ML-r2SCAN+rVV10 predicts that monoclinic Na3Y2AcS6 (space group C2/m) has a pressure derivative of the band gap of -51 meV/GPa.
ML-DFT-r2SCAN predicts that monoclinic La2W4O15 (space group P21/c) has a pressure derivative of the band gap of 12 meV/GPa.
ML-r2SCAN+rVV10 predicts that K2Te2 (space group P-62m) has a pressure derivative of the band gap of -37 meV/GPa.
ML-DFT-r2SCAN gives LuY(PO4)2 (space group P-3) a pressure derivative of the band gap of 25 meV/GPa.
ML-DFT-r2SCAN predicts that monoclinic Cu2MgSiSeS3 (space group Cm) has a pressure derivative of the band gap of 71 meV/GPa.
ML-r2SCAN+U predicts that Sr2V3O8 (space group P-1) has a pressure derivative of the band gap of -14 meV/GPa.
ML-r2SCAN+U gives Mn2InScO6 (space group R3) a pressure derivative of the band gap of -17 meV/GPa.
ML-DFT-r2SCAN gives CaGe4O9 (space group C2) a pressure derivative of the band gap of 56 meV/GPa.
ML-DFT-r2SCAN predicts that monoclinic Sr4CaZr5O15 (space group P21/m) has a pressure derivative of the band gap of 14 meV/GPa.
ML-r2SCAN+rVV10 predicts that LaCa3As3 (space group R-3) has a pressure derivative of the band gap of -36 meV/GPa.
ML-r2SCAN+rVV10 gives Cs10K3Li2Cl15 (space group C2221) a pressure derivative of the band gap of 136 meV/GPa.
ML-r2SCAN+rVV10 predicts that tetragonal Fe2BiSe4 (space group P4/nnc) has a pressure derivative of the band gap of -32 meV/GPa.
ML-r2SCAN+rVV10 gives tetragonal Rb4SnTe3 (space group I4/mcm) a pressure derivative of the band gap of -56 meV/GPa.
ML-r2SCAN+rVV10 gives orthorhombic RbBaAsS4 (space group Pnma) a pressure derivative of the band gap of -95 meV/GPa.
ML-r2SCAN+rVV10 predicts that Bi2Se2S (space group R3m) has a pressure derivative of the band gap of -134 meV/GPa.
ML-r2SCAN+rVV10 predicts that tetragonal Ba2Y2Se3SF2 (space group P4/mmm) has a pressure derivative of the band gap of -23 meV/GPa.
ML-DFT-r2SCAN gives trigonal GdInWO6 (space group P-31c) a pressure derivative of the band gap of 7 meV/GPa.
ML-DFT-r2SCAN predicts that triclinic LaBi6O4(PO4)4 (space group P-1) has a pressure derivative of the band gap of 2 meV/GPa.
ML-r2SCAN+U gives tetragonal BaCrF4 (space group I4/mcm) a pressure derivative of the band gap of 6 meV/GPa.
ML-DFT-r2SCAN gives monoclinic Cu2ZnSiTeS3 (space group Cm) a pressure derivative of the band gap of 45 meV/GPa.
ML-DFT-r2SCAN gives tetragonal BaSr2P3N7 (space group I-4) a pressure derivative of the band gap of 16 meV/GPa.
ML-DFT-r2SCAN gives triclinic C16H26N2O7 (space group P1) a pressure derivative of the band gap of -44 meV/GPa.
ML-r2SCAN+rVV10 predicts that orthorhombic Rb4LiTa2TlSe8 (space group Pnma) has a pressure derivative of the band gap of -58 meV/GPa.
ML-r2SCAN+U predicts that triclinic BiNiWO5 (space group P-1) has a pressure derivative of the band gap of -9 meV/GPa.
ML-r2SCAN+U gives monoclinic Na2Mn2Si2O7 (space group C2/m) a pressure derivative of the band gap of 11 meV/GPa.
ML-DFT-r2SCAN predicts that CaY2ZnS5 (space group I4/mcm) has a pressure derivative of the band gap of -30 meV/GPa.
ML-r2SCAN+rVV10 predicts that monoclinic C19H14BrNO5 (space group P21) has a pressure derivative of the band gap of -94 meV/GPa.
ML-DFT-r2SCAN gives orthorhombic AgMg2F5 (space group Cmcm) a pressure derivative of the band gap of 0 meV/GPa.
ML-r2SCAN+rVV10 predicts that tetragonal C16K8S4Se4 (space group I-4m2) has a pressure derivative of the band gap of -84 meV/GPa.
ML-r2SCAN+rVV10 predicts that Ag3In3SiSe8 (space group P-4) has a pressure derivative of the band gap of 29 meV/GPa.
ML-DFT-r2SCAN gives Sr2ZrSi4S12 (space group P1) a pressure derivative of the band gap of -20 meV/GPa.